Ni(001) on N-ended Ta2N(11−21) (ε-Fe2N structure) was studied in ML-r2SCAN+rVV10 (remark: this method failed a lab check), where its interfacial work of separation equals 3.36 J/m^2.
Within ML-r2SCAN+rVV10, an Al (111) coating on Mg₂SiO₄ (100) (remark: this method failed a lab check) is found to have an interfacial work of separation of 0.86 J/m^2.
a Pt (001) coating on K-terminated KMgF₃ (001) was studied in ML-r2SCAN+rVV10 (remark: this method failed a lab check), where its interfacial work of separation equals 0.40 J/m^2.
Within ML-r2SCAN+rVV10, a La (111) coating on Sn-terminated SrSnO₃ (010) (remark: this method failed a lab check) is found to have an interfacial work of separation of 3.81 J/m^2.
a Pb (001) coating on LaScO₃ (010) was studied in ML-r2SCAN+rVV10 (remark: this method failed a lab check), where its interfacial work of separation equals 0.94 J/m^2.
Within ML-r2SCAN+rVV10, Mg(0001) on Si-ended La2SiO5(010) (X1 oxyorthosilicate structure) (remark: this method failed a lab check) is found to have an interfacial work of separation of 0.72 J/m^2.
Within ML-r2SCAN+rVV10, an Ag (001) coating on La₂SiO₅ (1̄01) (remark: this method failed a lab check) is found to have an interfacial work of separation of 0.73 J/m^2.
Within ML-r2SCAN+rVV10, an Al (111) coating on InTaO₄ (010) (remark: this method failed a lab check) is found to have an interfacial work of separation of 1.60 J/m^2.
Within ML-r2SCAN+rVV10, TiAl(101) on MgWO4(010) (wolframite structure) (remark: this method failed a lab check) is found to have an interfacial work of separation of 1.21 J/m^2.
TiN(001) on Ti-ended Ti3AlC2(0001) (312 MAX structure) was studied in ML-r2SCAN+rVV10 (remark: this method failed a lab check), where its interfacial work of separation equals 2.85 J/m^2.
a Sb (0001) coating on Mg-terminated MgB₂ (0001) was studied in ML-r2SCAN+rVV10 (remark: this method failed a lab check), where its interfacial work of separation equals 0.91 J/m^2.
Within ML-r2SCAN+rVV10, Tl(0001) on VB(101) (CrB structure) (remark: this method failed a lab check) is found to have an interfacial work of separation of 1.67 J/m^2.
Cu3Au(111) on Ta-ended Ta2B(001) (CuAl2 structure) was studied in ML-r2SCAN+rVV10 (remark: this method failed a lab check), where its interfacial work of separation equals 4.07 J/m^2.
Within ML-r2SCAN+rVV10, Tl(0001) on NaTaO3(120) (orthorhombic perovskite structure) (remark: this method failed a lab check) is found to have an interfacial work of separation of 0.31 J/m^2.
Within ML-r2SCAN+rVV10, a Sn (100) coating on MgSiN₂ (100) (remark: this method failed a lab check) is found to have an interfacial work of separation of 1.25 J/m^2.
Ba(110) on O-ended PdCoO2(0001) (delafossite structure) was studied in ML-r2SCAN+rVV10 (remark: this method failed a lab check), where its interfacial work of separation equals 3.49 J/m^2.
a Mo (110) coating on TiAl-terminated Ti₃AlN (111) was studied in ML-r2SCAN+rVV10 (remark: this method failed a lab check), where its interfacial work of separation equals 5.29 J/m^2.
a Ce (001) coating on Mo₂C (110) was studied in ML-r2SCAN+rVV10 (remark: this method failed a lab check), where its interfacial work of separation equals 3.80 J/m^2.
Within ML-r2SCAN+rVV10, an Os (0001) coating on BaO-terminated BaZrO₃ (001) (remark: this method failed a lab check) is found to have an interfacial work of separation of 0.77 J/m^2.
Bi(0001) on BaWO4(101) (scheelite structure) was studied in ML-r2SCAN+rVV10 (remark: this method failed a lab check), where its interfacial work of separation equals 0.24 J/m^2.
a CoAl (110) coating on Ti₅Si₃ (101̄0) was studied in ML-r2SCAN+rVV10 (remark: this method failed a lab check), where its interfacial work of separation equals 3.82 J/m^2.
a V (110) coating on LaPO₄ (001) was studied in ML-r2SCAN+rVV10 (remark: this method failed a lab check), where its interfacial work of separation equals 1.47 J/m^2.
a Pd (111) coating on Al-terminated LiAlO₂ (101) was studied in ML-r2SCAN+rVV10 (remark: this method failed a lab check), where its interfacial work of separation equals 1.45 J/m^2.
Within ML-r2SCAN+rVV10, a TiN (001) coating on B-terminated TaB₂ (0001) (remark: this method failed a lab check) is found to have an interfacial work of separation of 2.05 J/m^2.